# Learned estimates of DFT results for possibly hypothetical materials

Rb2NaYF6 [Fm-3m] was studied in ML-r²SCAN+rVV10, where its hole mass equals 6.9 m_e.
Within ML-HSE06, Li3GaP2 [Cmce] is found to have an estimated band gap of 1.88 eV.
The (31-1) surface of Y2Zn2Ga [C2/m] was studied in ML-r2SCAN, where its work function equals 3.63 eV.
Within ML-r2SCAN, Cs2RhF6 [P-3m1] is found to have a hole mass of 28.6 m_e.
Al0.55Nb0.34La0.11O1.84 glass was studied in ML-r²SCAN+rVV10 (remark: a learned potential made the glass), where its Young's modulus equals 110 GPa.
Within ML-r²SCAN+rVV10, K2NbAuO4 [P21] is found to have an energy of formation of -2.06 eV per atom.
Within ML-r²SCAN+rVV10 with HSE06 band edges, Fddd RuAl2(111) on Fd-3m Si(111) is found to have a valence offset (film less substrate) of 0.83 eV.
Within ML-r²SCAN+rVV10, Sr3BiV3O12 [C2/m] is found to have an estimated band gap of 3.31 eV.